Note: every value here is a machine-learned estimate of the named method's result; none was calculated or measured. Some random noise has been added.

We report the ML-predicted r2SCAN relaxed work of separation for the Zn(0001)/Ti-ended 211 MAX-type Ti2AlC(0001) interface after the addition of Cl at 5.3 atoms per nm² (remark: not checked against measurements) as about 0.2 J/m2.
Within ML-predicted r2SCAN, the relaxed separation energy per unit area for an interface holding H at 0.40 monolayer coverage between CuAu(101) and NaF(001) (rock salt structure) (remark: not checked against measurements) comes to 0.2 J/m².
In the ML-predicted r2SCAN+rVV10 description of Mo(110) deposited over Cl at an areal density of 10.7 nm^-2 on ScB2(10-11) (aluminium diboride structure) (remark: this method has passed no lab check, and failed one on pairs that react), the work of separation (relaxed, with the impurity staying on whichever surface gives the lower energy) is about 1.26 J/m2.
Density functional theory with ML-predicted r2SCAN puts the work of separation (relaxed separated slabs minus the joined interface, per unit area, with the impurity on its preferred side) for Sb(0001)/W2B(101) (CuAl2 structure) with O at 0.50 monolayer coverage between film and substrate (remark: not checked against measurements) at 0.9 J/m².
For a system consisting of a layer of Os(0001) on a substrate of delafossite-type PtCoO2(01-12) with 7.2 S atoms per square nanometre sandwiched between them (remark: this method has passed no lab check, and failed one on pairs that react), the ML-predicted r2SCAN+rVV10 work of separation is 0.5 J/m².
In the ML-predicted r2SCAN description of Pt(001) on rutile-type TiO2(100) with Zr at an areal density of 11.1 nm^-2 where the two meet (remark: not checked against measurements), the relaxed separation energy per unit area is 1.4 J/m2.
ML-predicted r2SCAN+rVV10 relaxed interfacial work of separation for W(110) on V-ended V3Si(001) (A15 structure) with 1/2 ML of H between them (remark: this method has passed no lab check, and failed one on pairs that react): about 3.8 J/m2.
